melt-quenched amorphous 95.8HfO₂–4.2In₂O₃ (mol%) / ML-r²SCAN+rVV10 (remark: a learned potential made the glass) / Young's modulus 148 GPa
melt-quenched amorphous 27.4Ta₂O₅–52.2SiO₂–20.4SrO (mol%) / ML-HSE06 (remark: a learned potential made the glass) / predicted band gap including tail states 5.01 eV
Zr₄NbN₄ (I4/m, No. 87) / ML-r2SCAN / predicted E_g 0.00 eV
MgInAlF₆ (P312, No. 149) / ML-r²SCAN+U / conduction-band effective mass 0.88 m_e
BaZrF₆ (barium fluorozirconate) (Cmme, No. 67), fluorine-site sulfur (S_{F}), at the defect's most favorable μ limit / ML-r²SCAN with HSE06 band edges (remark: further charges may be stable) / ΔH_f (E_F = E_VBM + E_g/2) 2.28 eV
Lu₄Sc₄GaLa₇O₂₄ (I4₁/a, No. 88) / ML-HSE06 / ε(0) 27.8
film of P4₂/mnm SnO₂(100) on F4̄3m ZnS(100) / ML-r²SCAN+rVV10 (remark: this method failed a lab check) / ideal work of separation (W_sep) 0.98 J m-2
BeTe(110) covered by Ta₂Co / ML-r²SCAN with HSE06 band edges (remark: this method failed a lab check) / electron Schottky barrier 1.54 eV
film of F4̄3m HfPdSn(100) on Pnma SrTa₂O₆(100) / ML-r²SCAN+rVV10 (remark: this method failed a lab check) / ideal work of separation (W_sep) 1.16 J m-2
ThCu₂Ge₂ (I4/mmm, No. 139) / ML-r2SCAN / intraband plasma frequency 3.73 eV
BaGe2O4 (Pna21), (010) surface, from the bulk band edges / ML-r2SCAN / ionization potential (IP) 5.17 eV
Ir3Lu on amorphous HfSiO4 / ML-r2SCAN (remark: a learned potential made the glass; this method failed a lab check) / metal gate effective work function 4.21 eV
Ru₂NbAl (P4/mmm, No. 123) / ML-PBEsol with spin–orbit coupling / electron-phonon resistivity at 300 K 18.5 micro-ohm cm
Ba₂CuWO₆(001) (I4/mmm, No. 139), from the bulk band edges / ML-r2SCAN / ionization potential (IP) 3.17 eV
film of I4/mmm Sm₂O₂Te(101) on Pm3̄m ScF₃(110) / ML-r²SCAN+rVV10 (remark: this method failed a lab check) / ideal work of separation (W_sep) 1.01 J m-2
In9Ga9AsP (P4/mmm) / ML-r2SCAN / predicted E_g 0.00 eV
La₅Ga₃(110) (I4/mcm, No. 140) / an ML model of the study of adsorption in HSE06+D4 (starting from r²SCAN's structures) / energy of adsorption of oxygen from D4-corrected HSE06 -3.26 eV
CaCuMn₂O₆ (C2/m, No. 12) / ML-r²SCAN+U / effective mass of a hole (m*_h) 5.8 m_e
P6₃/mmc NiAs(101̄0)/Fd3̄m ZnFe₂O₄(110) / ML-r²SCAN+rVV10 with HSE06 band edges (remark: this method failed a lab check) / electron Schottky barrier 0.90 eV
W₂IrN (P6̄m2, No. 187), Ir and N on each other's sites, charge: 0 / ML-r2SCAN / ΔE for site exchange of a nearby atom pair 3.29 eV
Al₂In₃Sb₃P₂ (P6₃/mmc, No. 194), at a temperature of 300 K / ML-r2SCAN / isotopically pure κ_ph 8.2 W m⁻¹ K⁻¹
1L WSSe (Se side down)/Zn(0001) interface / ML-r²SCAN+rVV10 with HSE06 band edges (remark: this method failed a lab check) / electron Schottky barrier 0.84 eV
Sc₅Au₂Ga₄ (Pbam, No. 55), neutral vacancy on the scandium sublattice (V_{Sc}), scandium chemical potential at its upper limit / ML-r2SCAN / E_form 1.90 eV
Zr₂C₂N₂O₁₁ (P1̄, No. 2) / ML-r²SCAN+U / shear modulus 18.8 GPa